Machine-learning estimates, not calculations

surrogate r2SCAN+rVV10 gives a film of Ni(001) on V2C(111) (ζ-Fe2N type) (remark: this method has passed no lab check, and failed one on pairs that react) a separation work of 4.14 J/m2.

surrogate r2SCAN+rVV10 gives LuPd(110) grown on Ge(110) (remark: this method failed a lab check: work of separation) an ideal work of separation (W_sep) of 2.44 J/m2.

surrogate r2SCAN+rVV10 gives TiH2(112) grown on cubic CdSe(110) (remark: this method failed a lab check: work of separation) an ideal work of separation (W_sep) of 1.17 J/m2.

surrogate r2SCAN+rVV10 gives NaCl(110) grown on LaFeO3(100) an ideal work of separation (W_sep) of 0.97 J/m2.

surrogate r2SCAN+rVV10 predicts that CoSn(0001) grown on TiB(001) has an ideal work of separation (W_sep) of 4.51 J/m2.

surrogate r2SCAN+rVV10 predicts that R-3m B(10-11) on F-43m AlSb(111)A has an ideal work of separation (W_sep) of 1.86 J/m2.

surrogate r2SCAN+rVV10 gives PtF4(100) grown on TeO3(0001) an ideal work of separation (W_sep) of 1.11 J/m2.

surrogate r2SCAN+rVV10 predicts that NbB2(11-20) grown on Cr5B3(001) has an ideal work of separation (W_sep) of 5.16 J/m2.

surrogate r2SCAN+rVV10 predicts that a film of Al(001) on NbB(010) (CrB type) (remark: this method has passed no lab check, and failed one on pairs that react) has a separation work of 3.47 J/m2.

surrogate r2SCAN+rVV10 predicts that TmAu(110) grown on VP(10-10) has an ideal work of separation (W_sep) of 2.35 J/m2.

surrogate r2SCAN+rVV10 predicts that Ibam Ti6Ge5(010) on C2/m AlNbO4(110) (remark: this method failed a lab check: work of separation) has an ideal work of separation (W_sep) of 1.5 J/m2.

surrogate r2SCAN+rVV10 predicts that NbRh3(110) grown on NbAu2(10-10) has an ideal work of separation (W_sep) of 5.03 J/m2.

surrogate r2SCAN+rVV10 gives YZn(100) grown on Mg(0001) an ideal work of separation (W_sep) of 1.84 J/m2.

surrogate r2SCAN+rVV10 gives a film of Ce(111) on V-terminated V3Si(001) (A15 type) (remark: this method has passed no lab check, and failed one on pairs that react) a separation work of 3.17 J/m2.

surrogate r2SCAN+rVV10 gives tetragonal MoO2(100) grown on TaN(10-10) (P-6m2) an ideal work of separation (W_sep) of 1.43 J/m2.

surrogate r2SCAN+rVV10 predicts that MnPt(110) grown on ZnSe(110) (remark: this method failed a lab check: work of separation) has an ideal work of separation (W_sep) of 1.34 J/m2.

surrogate r2SCAN+rVV10 gives a film of NiAl(110) on Ca-terminated CaTiO3(010) (orthorhombic perovskite type) (remark: this method failed a lab check: a work of adhesion's change between two substrates) a separation work of 0.98 J/m2.

surrogate r2SCAN+rVV10 predicts that ScPd3(111) grown on HfS2(0001) (remark: this method failed a lab check: work of separation) has an ideal work of separation (W_sep) of 1.21 J/m2.

surrogate r2SCAN+rVV10 predicts that cubic HfO2(110) grown on cubic ZrO2(110) has an ideal work of separation (W_sep) of 3.7 J/m2.

surrogate r2SCAN+rVV10 predicts that Ag3Sn(021) grown on LaTe(100) has an ideal work of separation (W_sep) of 1.29 J/m2.

surrogate r2SCAN+rVV10 gives ZrAl3(001) grown on A15 W(100) an ideal work of separation (W_sep) of 4.35 J/m2.

surrogate r2SCAN+rVV10 predicts that Ag(100) grown on CuAlSe2(103) (remark: this method failed a lab check: work of separation) has an ideal work of separation (W_sep) of 1.04 J/m2.

surrogate r2SCAN+rVV10 predicts that Pm-3m MgAu(110) on P42/mnm MgF2(101) (remark: this method failed a lab check: work of separation) has an ideal work of separation (W_sep) of 0.97 J/m2.

surrogate r2SCAN+rVV10 predicts that a film of V(110) on KCl(001) (rock salt type) (remark: this method failed a lab check: a work of adhesion's change between two substrates) has a separation work of 0.43 J/m2.